{"compound": "amorphous Ba37Bi10.4O52.6", "method": "ML-r²SCAN+rVV10", "remark": "a learned potential made the glass", "material density [g/cm^3]": 6.08}
{"compound": "amorphous Mo38Al37Si25 oxide", "method": "ML-r²SCAN+rVV10", "remark": "a learned potential made the glass", "material density [g/cm^3]": 3.60}
{"compound": "amorphous Al27.5Hf14.8O31.8N26", "method": "ML-r²SCAN+rVV10", "remark": "a learned potential made the glass", "material density [g/cm^3]": 6.00}
{"compound": "amorphous K53Mg38La9 oxynitride with 37% N", "method": "ML-r²SCAN+rVV10", "remark": "a learned potential made the glass", "material density [g/cm^3]": 3.18}
{"compound": "amorphous Mg34.7Al8.5La3.8O53.1", "method": "ML-r²SCAN+rVV10", "remark": "a learned potential made the glass", "material density [g/cm^3]": 3.42}
{"compound": "amorphous Sn20.5La8Ti6.2O65.3", "method": "ML-r²SCAN+rVV10", "remark": "a learned potential made the glass", "material density [g/cm^3]": 6.07}
{"compound": "amorphous Te60Nb24Zr13Co3 oxide", "method": "ML-r²SCAN+rVV10", "remark": "a learned potential made the glass", "material density [g/cm^3]": 5.21}
{"compound": "amorphous Zr3Cu2", "method": "ML-DFT (r2SCAN)", "remark": "a learned potential made the glass", "material density [g/cm^3]": 7.18}